Estimated by a model fitted to DFT

We ran estimated HSE06 on substitutional Mo on the Be sublattice next to the Be vacancy in wurtzite BeO (P63mc) and found that its pair binding energy at total charge +2 is 0.67 eV.
When a Fe_Al substitution beside iron substituting for aluminum in alpha-Al2O3 (R-3c) is calculated with ML-predicted HSE06, the charge-conserving binding energy for Fe_Al(-2) + Fe_Al(-1) → Fe_Al–Fe_Al(-3) is -0.38 eV.
When the C_Ge-K_i complex in germanium is calculated with ML-HSE06, the binding energy (positive if they attract) (C_Ge(0) + K_i(+1) → C_Ge–K_i(+1)) is -0.05 eV.
We ran surrogate HSE06 on a manganese atom occupying a hafnium site next to an O_i interstitial in baddeleyite-type HfO2 and found that its binding energy of the complex formed via Mn_Hf(+1) + O_i(+2) → Mn_Hf–O_i(+3) is -0.11 eV.